Machine-learning estimates, not calculations

We ran ML-estimated r2SCAN+rVV10 on SrGa4O7(100) grown on Mg2SiO4(100) and found that its interface separation energy is 1.5 J m⁻².

We ran ML-estimated r2SCAN+rVV10 on Sb(0001) grown on Pd13Te3(111) and found that its interface separation energy is 1.9 J m⁻².

When Fm-3m Ag(110) on P4/mmm CoPt(100) is calculated with ML-estimated r2SCAN+rVV10, the interface separation energy is 2.6 J m⁻².

We ran ML-estimated r2SCAN+rVV10 on Pt2Si3(0001) grown on Rh2P(111) and found that its interface separation energy is 3.6 J m⁻².